Estimates for ideal, clean interfaces

| crystal | method | W_sep [J/m²] |
|---|---|---|
| Y2BiO2(103) (I4/mmm) on a CuSe2(010) (Pnnm) substrate | surrogate r2SCAN+rVV10 | 0.82 |